Surrogate-model predictions

According to ML-estimated r²SCAN+rVV10, cubic Ca (111) grown on rhombohedral RbLaSe₂ (0001) (remark: this method failed a lab check: work of separation) has a work of separation of 0.1 J/m².